Compound & Functional & Remark & n-type Schottky barrier height [eV] \\
\hline
Al(100) [Fm-3m]/ZnSb$_2$O$_6$(101) [P4$_2$/mnm] & ML-r2SCAN+rVV10 with HSE06 band edges & this method failed a lab check & -0.52 \\
Ir(110) [Fm-3m]/NaCl(100) [Fm-3m], lattice match 2 & ML-r2SCAN+rVV10 with HSE06 band edges & this method failed a lab check & 2.51 \\
P6422 TaSi2(10-10) on P63/mmc InSe(0001) & ML-r2SCAN+rVV10 with HSE06 band edges & this method failed a lab check & 0.19 \\
ScS(100) [Fm-3m]/Rb$_2$Se$_3$(010) [Cmc2$_1$] & ML-r2SCAN+rVV10 with HSE06 band edges & this method failed a lab check & 0.14 \\